## Dy2Al4Ge8O25 [Fd-3m]
ML-r²SCAN results
remark: 4f levels left out
predicted band gap: 4.35 eV

## Y2AlB6 [R-3m]
ML-r²SCAN results
predicted band gap: 0.00 eV

## MnWO3F2 [Cmcm]
ML-r2SCAN+U results
predicted band gap: 2.86 eV

## TiNb3(PO4)6 [P1]
ML-r2SCAN+U results
predicted band gap: 0.64 eV